Rough figures, taken from calculations and perturbed at random

Within approximate r2SCAN, diffusing Ag interstitials in the +1 charge state in GaN [P63mc] (wurtzite) is found to have an energy barrier for diffusion (excluding formation) (within the (0 0 1) plane) of 0.45 eV.

Within approximate HSE06, interstitial Hf diffusion in Sc2O3 [Ia-3] (bixbyite, charge +4) (remark: In r2SCAN another form that isn't compact lies up to 0.1 eV below the one that the barrier counts from) is found to have a long-range migration barrier (in all three dimensions) of 3.54 eV.

Within approximate r2SCAN, the Li interstitial, q = +1 in C [Fd-3m] (diamond-cubic) is found to have a migration barrier (in all three dimensions) of 1.92 eV.

Within approximate HSE06, interstitial Ru with charge +2 in GeO2 (rutile) is found to have a migration barrier (along [1 0 0]) of 2.57 eV.

Hf hopping via vacancies in BAs [F-43m] (zinc-blende, on B's site, paired with a vacancy of B, charge -2) was studied in approximate r2SCAN (remark: In r2SCAN the search met a form with two or more host atoms on other elements' sites, 1.5 eV under the path's top; In r2SCAN, at the lowest form, the triplet lies only +0.37 eV from the closed shell before it relaxes, and it has a path only in the smaller cell), where its activation energy for migration (in all three dimensions) equals 3.21 eV.

Within approximate HSE06, mobile interstitial Pd with charge 0 in BN [F-43m] (zinc-blende) is found to have a diffusion barrier (in all three dimensions) of 2.58 eV.

Na interstitial, q = +1 in SnO (tetragonal) was studied in approximate r2SCAN, where its migration barrier (within the (0 0 1) plane) equals 0.69 eV.